Learned estimates of DFT results (not first-principles results)

## amorphous As35Ga14Te51
ML-r2SCAN+rVV10 results
remark: a learned potential made the glass
material density: 5.28 g/cm3

## Ba5Ge2B8 (P4/mbm, no. 127)
ML-DFT (r2SCAN) results
free-carrier plasma frequency: 1.58 eV

## aluminum phosphide/AlSb0.5As0.5 heterojunction on InP(001)
ML-HSE06 with spin–orbit coupling results
remark: this method failed a lab check
conduction band discontinuity ΔE_c (positive if higher in the second layer): 0.65 eV

## a-Ge34Sb11Te55
ML-r2SCAN with HSE06's shift results
remark: a learned potential made the glass; this method failed a lab check
estimated Tauc bandgap E_g: 0.45 eV

## calcium monosilicide/aluminum antimonide (110) Schottky contact
ML-DFT (r2SCAN) results
areal energy density of the interface: -0.13 J/m2

## Zr2MnCu (P4/mmm, no. 123)
ML-DFT (r2SCAN) results
estimated E_gap: 0.00 eV

## Pm-3m CoAl(110) on I4/mmm SrGa4(112)
ML-r2SCAN+rVV10 results
remark: this method failed a lab check
W_sep: 2.46 J/m2

## BaNiSi (Pnma, no. 62)
ML-DFT (r2SCAN) results
modulus of rigidity (G): 20.5 GPa